1. hexagonal AlN(10$\bar{1}$0) with an orthorhombic PbO(100) overlayer: ML-r²SCAN+rVV10 with HSE06 band edges VBO (PbO − AlN) 0.33 eV
2. orthorhombic Sb$_{2}$S$_{3}$(100) with a cubic PbS(110) overlayer: ML-r²SCAN+rVV10 with HSE06 band edges VBO (PbS − Sb$_{2}$S$_{3}$) 1.13 eV
3. monoclinic BiVO$_{4}$(010) with a hexagonal LaSeF(0001) overlayer: ML-r²SCAN+rVV10 with HSE06 band edges VBO (LaSeF − BiVO$_{4}$) 2.05 eV
4. cubic RbH(100) with a cubic ZnGa$_{2}$O$_{4}$(110) overlayer: ML-r²SCAN+rVV10 with HSE06 band edges VBO (ZnGa$_{2}$O$_{4}$ − RbH) -2.43 eV
5. Fd-3m MgIn2S4(100) on F-43m InSb(110): ML-r²SCAN+rVV10 with HSE06 band edges VBO (MgIn$_{2}$S$_{4}$ − InSb) -2.15 eV
6. orthorhombic RuSb$_{2}$(101) with a rhombohedral CaCN$_{2}$(01$\bar{1}$2) overlayer: ML-r²SCAN+rVV10 with HSE06 band edges VBO (CaCN$_{2}$ − RuSb$_{2}$) -1.83 eV
7. Fdd2 Sr3As4(010) on P63/mmc WSe2(0001): ML-r²SCAN+rVV10 with HSE06 band edges VBO (Sr$_{3}$As$_{4}$ − WSe$_{2}$) 0.75 eV
8. orthorhombic BaCu$_{4}$S$_{3}$(011) with a cubic NaCl(110) overlayer: ML-r²SCAN+rVV10 with HSE06 band edges VBO (NaCl − BaCu$_{4}$S$_{3}$) -3.72 eV
9. C2/c PrNbO4(010) on Fm-3m NaCl(100): ML-r²SCAN+rVV10 with HSE06 band edges (remark: 4f levels left out) VBO (PrNbO$_{4}$ − NaCl) 0.10 eV
10. hexagonal ZnO(11$\bar{2}$0) with a cubic PbTiO$_{3}$(100) overlayer, lattice match 2: ML-r²SCAN+rVV10 with HSE06 band edges VBO (PbTiO$_{3}$ − ZnO) 0.46 eV
11. rhombohedral BiAlO$_{3}$(11$\bar{2}$0) with a cubic K$_{2}$O(111) overlayer: ML-r²SCAN+rVV10 with HSE06 band edges VBO (K$_{2}$O − BiAlO$_{3}$) 2.08 eV
12. Fm-3m KBr(100) on I4/mmm Ba2SnO4(001): ML-r²SCAN+rVV10 with HSE06 band edges VBO (KBr − Ba$_{2}$SnO$_{4}$) -1.04 eV
13. I4/mmm Bi2O2Se(112) on Pnma SrHfO3(001): ML-r²SCAN+rVV10 with HSE06 band edges VBO (Bi$_{2}$O$_{2}$Se − SrHfO$_{3}$) 1.81 eV
14. cubic Ge(110) with a hexagonal AcCl$_{3}$(10$\bar{1}$1) overlayer: ML-r²SCAN+rVV10 with HSE06 band edges VBO (AcCl$_{3}$ − Ge) -4.04 eV
15. cubic TiCoSb(100) with a GaSe(0001) (P$\bar{6}$m2) overlayer, lattice match 2: ML-r²SCAN+rVV10 with HSE06 band edges VBO (GaSe − TiCoSb) -0.59 eV
16. orthorhombic AgCuS(010) with a monoclinic As$_{2}$Te$_{3}$(001) overlayer: ML-r²SCAN+rVV10 with HSE06 band edges VBO (As$_{2}$Te$_{3}$ − AgCuS) 0.34 eV
17. cubic C(100) with a hexagonal AlN(11$\bar{2}$0) overlayer: ML-r²SCAN+rVV10 with HSE06 band edges VBO (AlN − C) -2.30 eV
18. tetragonal CdZnTe$_{2}$(100) [zincblende (110)] with an orthorhombic PbBi$_{2}$S$_{4}$(001) overlayer: ML-r²SCAN+rVV10 with HSE06 band edges VBO (PbBi$_{2}$S$_{4}$ − CdZnTe$_{2}$) -0.93 eV
19. cubic Si(100) with a cubic BeTe(110) overlayer: ML-r²SCAN+rVV10 with HSE06 band edges VBO (BeTe − Si) -0.49 eV
20. cubic BaSnO$_{3}$(100) with a monoclinic Cu$_{2}$SiSe$_{3}$(010) overlayer: ML-r²SCAN+rVV10 with HSE06 band edges VBO (Cu$_{2}$SiSe$_{3}$ − BaSnO$_{3}$) 2.30 eV
21. tetragonal YPO$_{4}$(100) with a cubic AlP(110) overlayer: ML-r²SCAN+rVV10 with HSE06 band edges VBO (AlP − YPO$_{4}$) 3.59 eV
22. rhombohedral FeBO$_{3}$(10$\bar{1}$1) with a rhombohedral NaTlO$_{2}$(10$\bar{1}$4) overlayer: ML-r²SCAN+rVV10 with HSE06 band edges VBO (NaTlO$_{2}$ − FeBO$_{3}$) 0.52 eV
23. F-43m CdS(100) on F-43m BAs(100): ML-r²SCAN+rVV10 with HSE06 band edges VBO (CdS − BAs) -1.69 eV
24. cubic CaO(100) with a tetragonal BaHI(001) overlayer: ML-r²SCAN+rVV10 with HSE06 band edges VBO (BaHI − CaO) -1.04 eV